Surrogate-model predictions

| formula | method | remark | work of separation [J/m²] |
|---|---|---|---|
| film of orthorhombic AgCu2PS4(010) on tetragonal BaSe3(100) | surrogate r²SCAN+rVV10 | - | 0.4 |
| film of cubic Si(110) on rhombohedral LaAlO3(11-20) | surrogate r²SCAN+rVV10 | - | 1.9 |
| Ta2C(01−12) covered by AgMg(110) | surrogate r²SCAN+rVV10 | this method has passed no lab check, and failed one on pairs that react | 2.4 |
| Nb(110) on PtSi(111) (MnP structure) | surrogate r²SCAN+rVV10 | this method has passed no lab check, and failed one on pairs that react | 3.9 |
| film of cubic NiMnSb(111) on hexagonal AuSn(0001) | surrogate r²SCAN+rVV10 | - | 3 |
| film of D0a TaNi3(001) on rock-salt KI(100) | surrogate r²SCAN+rVV10 | this method failed a lab check: work of separation | 0.6 |
| film of rhombohedral La4Ti3O12(0001) on tetragonal BiOBr(001) | surrogate r²SCAN+rVV10 | - | 0.4 |
| film of hexagonal PtSb(10-11) on fcc Al(111) | surrogate r²SCAN+rVV10 | - | 2.6 |
| film of monoclinic CuAl(11-2) on cubic YZn(110) | surrogate r²SCAN+rVV10 | - | 2.8 |
| TiAl-terminated Ti3AlN(001) covered by Fe(110) | surrogate r²SCAN+rVV10 | this method has passed no lab check, and failed one on pairs that react | 3.7 |
| film of cubic Sr3SnO(100) on orthorhombic InS(100) | surrogate r²SCAN+rVV10 | this method failed a lab check: work of separation | 1.5 |
| film of hexagonal YGa2(0001) on orthorhombic V3B4(001) | surrogate r²SCAN+rVV10 | - | 3.3 |
| polar orthorhombic hafnia-type ZrO2(210) covered by Ce(111) | surrogate r²SCAN+rVV10 | this method failed a lab check: a work of adhesion's change between two substrates | 1.8 |
| Fm-3m Ni(110) on Pm-3m TiRe(110) | surrogate r²SCAN+rVV10 | - | 5.4 |
| film of tetragonal CuAl2(110) on fcc Cu(110) | surrogate r²SCAN+rVV10 | - | 3.1 |
| film of B2 HoRh(110) on tetragonal KInTe2(211) | surrogate r²SCAN+rVV10 | this method failed a lab check: work of separation | 1.4 |
| film of tetragonal ZrH2(101) on antiperovskite Ti3AlN(100) | surrogate r²SCAN+rVV10 | - | 2.6 |
| P63/mmc WSe2(0001) on P-3m1 Ho2O2Se(0001) | surrogate r²SCAN+rVV10 | - | 0.3 |
| film of tetragonal Bi2OS2(001) on scheelite-type SrZnF4(101) | surrogate r²SCAN+rVV10 | - | 0.5 |
| film of tetragonal SnO2(101) on cubic NbRuSb(110) | surrogate r²SCAN+rVV10 | - | 2.5 |
| film of trigonal SrMg2Sb2(0001) on cubic NaBr(100) | surrogate r²SCAN+rVV10 | - | 0.4 |
| InTaO4(010) covered by Cr(110) | surrogate r²SCAN+rVV10 | this method failed a lab check: a work of adhesion's change between two substrates | 2.4 |
| film of bcc Cs(111) on trigonal SrGeTeO6(11-22) | surrogate r²SCAN+rVV10 | this method failed a lab check: work of separation | 1.7 |
| film of trigonal CaMg2Bi2(0001) on tetragonal Ca4As2O(101) | surrogate r²SCAN+rVV10 | - | 1.2 |
| P4/mmm MnGa(001) on Pm-3m TmMg(110) | surrogate r²SCAN+rVV10 | - | 2.8 |
| film of hexagonal NiSb(10-10) on trigonal La2O3(0001) | surrogate r²SCAN+rVV10 | this method failed a lab check: work of separation | 0.4 |
| film of orthorhombic ZrGe2(001) on rhombohedral KPrO2(10-14) | surrogate r²SCAN+rVV10 | this method failed a lab check: work of separation | 0.9 |
| film of hexagonal Dy(0001) on 4H SiC(10-10) | surrogate r²SCAN+rVV10 | this method failed a lab check: work of separation | 3.8 |
| film of tetragonal SrNb4O6(001) on cubic GaAs(100) | surrogate r²SCAN+rVV10 | this method failed a lab check: work of separation | 1.4 |
| R-3 CaSnO3(01-12) on I-42d MgGeAs2(100) | surrogate r²SCAN+rVV10 | - | 1.4 |
| film of fcc Cu(100) on cubic YSb(100) | surrogate r²SCAN+rVV10 | - | 1.8 |
| Cmcm HfSi2(010) on C2/m NbAs2(20-1) | surrogate r²SCAN+rVV10 | - | 2.8 |